Surrogate-model predictions

a Ca4As2O(001)/LiCl(100) stack was studied in ML-estimated r²SCAN+rVV10, where its work of separation equals 0.4 J/m². P6322 Ni3N(0001) on P63/mmc BN(0001) was studied in ML-estimated r²SCAN+rVV10 (remark: this method failed a lab check: work of separation), where its work of separation equals 0.4 J/m².